{"formula": "Cs₃BAsN", "sg": "Cmce, no. 64", "xc": "ML-DFT (r2SCAN)", "K0 [GPa]": 15.7}
{"formula": "perovskite KMgH₃(110)/cubic InSb(111)B, fit 3", "xc": "ML-r²SCAN+rVV10", "remark": "this method failed a lab check", "work of separation [J m-2]": 0.76}
{"formula": "La₃SbTe₂", "sg": "Immm, no. 71", "xc": "ML-DFT (r2SCAN)", "intrinsic resistivity at 300 K [uOhm cm]": 24.6}
{"formula": "1L-WS₂ covered by Zn₀.₅Ti₀.₅O₁.₇₁Ba₀.₁₉", "xc": "ML-r²SCAN with hybrid band edges", "remark": "a learned potential made the glass; this method failed a lab check", "electron barrier from WS₂ into Zn₀.₅Ti₀.₅O₁.₇₁Ba₀.₁₉ [eV]": 1.90}
{"formula": "Ti₃W electrode on ZrO₂", "xc": "ML-DFT (r2SCAN)", "remark": "a learned potential made the glass", "W_sep (unrelaxed) [J m-2]": 4.30}
{"formula": "Ca₃GeP₂Se₂(110) slab", "sg": "Cmmm, no. 65", "xc": "ML-RPBE", "RPBE-calculated nitrogen adsorption energy ΔE_N* [eV]": 0.87}
{"formula": "Pd₂Hg₂Cu₂₄Al₇", "sg": "I2₁2₁2₁, no. 24", "xc": "ML-r²SCAN, quasi-harmonic to first order", "αV/3 at 300 K (r2SCAN) [ppm/°C]": 15.4}
{"formula": "ZrLaON glass (20.6 at.% Zr, 16.9 at.% La, 54.4 at.% O and 8.1 at.% N)", "xc": "ML-r²SCAN+rVV10", "remark": "a learned potential made the glass", "ρ [g cm⁻³]": 5.82}
{"formula": "GaSe(0001) (P6₃/mmc) grown on orthorhombic PtF₄(100)", "xc": "ML-r²SCAN+rVV10 with HSE06 band edges", "hole barrier from GaSe into PtF₄ [eV]": 2.14}
{"formula": "CoMg₃La₄", "sg": "P4/mmm, no. 123", "xc": "ML-DFT (r2SCAN)", "ωp [eV]": 2.90}
{"formula": "LaHF₂", "sg": "P6₃/mmc, no. 194", "xc": "ML-DD-r²SCANH with spin-orbit coupling", "predicted Eg [eV]": 7.91}
{"formula": "BeMgGeO₄", "sg": "Pnma, no. 62", "xc": "ML-r²SCAN, quasi-harmonic to first order", "αV/3 at 300 K (r2SCAN) [ppm/°C]": 6.9}
{"formula": "LaScP₂O₈", "sg": "P3̄m1, no. 164", "xc": "ML-r²SCAN+rVV10", "predicted Eg [eV]": 4.32}
{"formula": "YGe₂", "sg": "P6/mmm, no. 191", "xc": "ML-r²SCAN, quasi-harmonic to first order", "αV/3 at 300 K (r2SCAN) [ppm/°C]": 21.4}
{"formula": "LuAu₃Br₂₀O₅₆(102̄) slab", "sg": "P1̄, no. 2", "xc": "ML-r²SCAN+rVV10", "E_vac − E_VBM [eV]": 7.59}
{"formula": "MoMgSc(001) slab", "sg": "P4/nmm, no. 129", "xc": "ML-DFT (r2SCAN)", "vacuum work function [eV]": 3.27}
{"formula": "tetragonal Ta₂B(001) on a tetragonal Sr₃Ti₂O₇(001) substrate", "xc": "ML-r²SCAN+rVV10 with HSE06 band edges", "remark": "this method failed a lab check", "n-type Schottky barrier [eV]": -0.10}
{"formula": "AlNiNaF₆", "sg": "P2₁, no. 4", "xc": "ML-r²SCAN+U", "predicted Eg [eV]": 5.29}
{"formula": "CoRhLa(010) slab", "sg": "Pnma, no. 62", "xc": "ML-DFT (r2SCAN)", "surface energy [J m-2]": 1.18}
{"formula": "Ga3AlP4", "sg": "I-42m", "case": "Mg on Ga's site, in the growth that favours it most", "xc": "ML-r²SCAN with HSE06 band edges", "remark": "further charges may be stable", "formation energy with the Fermi level at midgap [eV]": 0.42}
{"formula": "MgAgPO₄", "sg": "Pnma, no. 62", "case": "silver-on-magnesium antisite defect", "xc": "ML-r²SCAN with HSE06 band edges", "remark": "further charges may be stable", "(0/+1) donor level above the valence band [eV]": 0.50}
{"formula": "CsNb2PS10", "sg": "Pc", "xc": "ML-DFT (r2SCAN)", "remark": "without LO-TO splitting", "highest optical phonon frequency at Γ [cm-1]": 608}
{"formula": "NbBi₃O₇", "sg": "P1̄, no. 2", "xc": "ML-DFT-PBEsol", "elastic shear modulus [GPa]": 46.4}
{"formula": "Rh₃Ir electrode on Al₂O₃", "xc": "ML-DFT (r2SCAN)", "remark": "a learned potential made the glass; this method failed a lab check", "Φm,eff [eV]": 4.85}
{"formula": "CuTbPbSe₃", "sg": "Pnma, no. 62", "case": "magnesium at an interstitial site", "xc": "an ML model of the study of a defect (r²SCAN, against HSE06's band edges)", "remark": "further charges may be stable", "defect formation energy (DFE) with EF at the center of the band gap, under defect-favoring growth conditions [eV]": 2.30}
{"formula": "Er2MgSe4", "sg": "Fd-3m", "case": "interstitial H", "xc": "an ML model of the study of a defect (r²SCAN+rVV10, against HSE06's band edges)", "remark": "further charges may be stable", "defect formation energy (DFE) with EF at the center of the band gap, under defect-favoring growth conditions [eV]": 1.62}
{"formula": "Zn₃As₂S₈", "sg": "P4̄n2, no. 118", "case": "As/S site exchange, charge: 0", "xc": "ML-DFT (r2SCAN)", "energy cost of swapping two nearby atoms [eV]": 3.18}
{"formula": "BiCdKF₆(010) slab", "sg": "Cmcm, no. 63", "xc": "ML-DFT (r2SCAN)", "E_vac − E_VBM [eV]": 6.81}
{"formula": "MgMn4GaSi4", "sg": "I-4m2", "case": "(116) surface", "xc": "ML-DFT (r2SCAN)", "vacuum work function [eV]": 4.33}
{"formula": "CrSbTe₃ (2L)", "xc": "ML-r²SCAN+rVV10", "remark": "this method failed a lab check", "work of separation [J m-2]": 0.318}
{"formula": "BaSn0.25Ti0.75O3/LaScO3 on BaTiO3(001)", "xc": "an ML model of a dielectric-dependent hybrid with spin–orbit coupling", "remark": "this method failed a lab check", "electron barrier from BaSn₀.₂₅Ti₀.₇₅O₃ into LaScO₃ [eV]": 2.77}
{"formula": "Pt(001)/δ-MoN-type MoN(101̄1)", "xc": "ML-r²SCAN+rVV10", "remark": "this method failed a lab check", "work of separation [J m-2]": 4.01}